{"compound": "Nb4 Pt5", "space_group": "P4_2/nmc, tetragonal", "method": "ML-DFT (r2SCAN)", "average linear thermal expansion coefficient at 300 K [ppm/°C]": 7.9}
{"compound": "Cr1 Mg2 S8 Y3", "space_group": "R-3m, rhombohedral", "method": "ML-r2SCAN+rVV10, quasi-harmonic to first order", "average linear CTE at 300 K (r2SCAN) [ppm/°C]": 6.0}
{"compound": "Cu2 Ge1 Hg1 S4", "space_group": "I-42m, tetragonal", "method": "ML-DFT (r2SCAN)", "average linear thermal expansion coefficient at 300 K [ppm/°C]": 10.4}
{"compound": "Hf1 Mg2 O4", "space_group": "C2/m, monoclinic", "method": "ML-r2SCAN, quasi-harmonic to first order", "average linear CTE at 300 K (r2SCAN) [ppm/°C]": 6.9}